| formula | symmetry | functional | result |
|---|---|---|---|
| Co6C13I12S2 | Cc | ML-r2SCAN+rVV10 | bulk modulus 26.0 GPa |
| SrBi2O4 (100) (C2/m) grown on B2O3 (01-11) (P3121) | - | ML-r2SCAN+rVV10 with HSE06 band edges | valence offset (film less substrate) 2.63 eV |